Surrogate-model predictions

Task: estimate the estimated HSE06 result for a complex of Mo substituting for Zn and interstitial Li in wurtzite ZnO.
Answer: binding energy of the complex formed via Mo_Zn(+1) + Li_i(+1) + e⁻ → Mo_Zn–Li_i(+1) -0.14 eV

Q: What does ML-estimated r2SCAN give for migration of interstitial F in TiO2 (space group P42/mnm) (rutile, charge +1)?
A: The hopping barrier for long-range diffusion is 1.6 eV.

Task: estimate the estimated HSE06 result for the nearest-neighbour pair of La occupying one Sr site and Sn at a site normally held by Sr in tetragonal SrTiO3.
Answer: pair binding energy at total charge +3 -0.1 eV

Task: estimate the ML-estimated HSE06 result for K(i)(+1) in cubic BN.
Answer: activation energy for migration 1.63 eV

Q: What does ML-estimated HSE06 give for W in interstitial configuration, q = +2 in C (space group Fd-3m) (diamond-cubic)?
A: The migration barrier is 3.98 eV.

Task: estimate the ML-estimated HSE06 result for a nearest-neighbor pair of a Na atom at an interstitial site and Zn on the Al site in θ-Al2O3.
Answer: energy gain upon Zn_Al(-1) + Na_i(+1) → Zn_Al–Na_i(0) 0.83 eV

Q: What does surrogate HSE06 give for a complex of tin in place of one indium atom and titanium at a zinc site in crystalline InGaZnO4, with Ga and Zn ordered in rows?
A: The binding energy, neutral complex from neutral partners is -0.57 eV.

Task: estimate the estimated HSE06 result for an extra, interstitial copper atom beside scandium substituting for germanium in zinc-blende SiGe (an ordered alloy).
Answer: charge-neutral pair binding energy 1.75 eV